Note: every value here is a machine-learned estimate of the named method's result; none was calculated or measured. Some random noise has been added.

In this work, the interstitial detachment energy (cost of moving the added interstitial far from the cluster, all species neutral) for a vacancy decorated with three Al on adjacent substitutional sites in silicon after capturing interstitial N at the ML-HSE06 level is about 5.25 eV.
Note on O at a site normally held by Ge in the first coordination shell of Ba occupying one Si site in SiGe, ordered as zinc blende (the real alloy is random): binding energy (separated minus paired, all defects neutral) with ML-HSE06 is 3.91 eV.
With exchange and correlation described by ML-HSE06, the defect binding energy (pair and separate parts all uncharged, positive means bound) for the S_Ge substitutional defect adjacent to In substituting for Ge in SiGe, ordered as zinc blende (the real alloy is random) is 1.37 eV.
Within ML-HSE06, the cluster binding energy (isolated neutral vacancy and dopants minus the neutral cluster) for a vacancy decorated with two Be and two C on adjacent substitutional sites in Ge comes to about 1.5 eV.
Note that the ML-HSE06 binding energy (separated minus paired, all defects neutral) for Au occupying one Ge site and the W_Ge substitutional defect side by side in SiGe, ordered as zinc blende (the real alloy is random) is 0.4 eV.
For the C_i defect held at a monovacancy with one Te substituted in its first shell in silicon, the ML-HSE06 neutral-interstitial binding energy is 4.8 eV.
The binding energy obtained with ML-HSE06 for a single Re atom replacing Si as a nearest neighbour of H substituting for Ge in SiGe, ordered as zinc blende (the real alloy is random) (remark: all defects neutral) is about 2.74 eV.
The capture energy (drop in energy on adding one neutral interstitial to the neutral cluster) for an interstitial Ru atom bound to the dopant-decorated vacancy Ga4V in silicon, according to ML-HSE06, is 2.2 eV.
The ML-HSE06 neutral-state binding energy for the V_Si defect paired with Na at a site normally held by Si at nearest-neighbour distance in SiGe, ordered as zinc blende (the real alloy is random) is about 2.29 eV.
For a single N interstitial bound to the vacancy-centred C3V cluster in Si (Fd-3m) (remark: all defects neutral), the stepwise interstitial binding energy at the ML-HSE06 level of theory is about 1.9 eV.
If you need the binding energy (cost of moving the two defects far apart, all species neutral) for the nearest-neighbour pair of one Ru atom in place of a host Si atom and interstitial Sc in silicon, ML-HSE06 gives 1.8 eV.
Question: For Si (Fd-3m) containing the Y_Si substitutional defect and As at a site normally held by Si as nearest neighbours, what is the binding energy (separated minus paired, all defects neutral) in ML-HSE06? Answer: about 1.9 eV.
We consider a defect pair in SiGe, ordered as zinc blende (the real alloy is random) with substitutional Mg on the Ge site next to Pd on the Si sublattice, for which the ML-HSE06 pair binding energy (energy of the isolated neutral defects minus that of the neutral pair) is 1.6 eV.
